Estimates, from a fitted model

Columns: ML-estimated Debye temperature [kelvin]; ML-estimated compression modulus [GPa]; ML-estimated rigidity modulus [GPa]; ML-estimated room-temperature thermal conductivity [W/(cm K)]
KEuBi 149 22.0 13.5 0.014
Na0.99Sb0.01 154 6.6 2.06 1.2
Cs(NiO)2 220 44.5 20.7 0.037
LaSi0.63Pt1.37 212 121 34.9 0.09
Na2K4Fe2O5 316 44.3 16.8 0.016
NbFeSr2O6 480 165 77 0.034
LaMn0.93Al0.1Sb1.9 238 57 31.6 0.042
GaCa2Ag2 228 47.3 20.5 0.32
Ta0.28Nb0.75Se2 219 49.0 27.3 0.038
Bi3As22 237 48.4 27.0 0.015
Nb2Ta 259 181 46.0 0.41
TeRh3Ge2 300 145 63 0.09
PtBr4 126 16.3 8.5 0.014
CsGe2 (space group Fd-3m) 178 25.9 14.0 0.042
Ni4AsCo20 415 176 73 0.46
SrMg2As2 346 48.6 38.0 0.058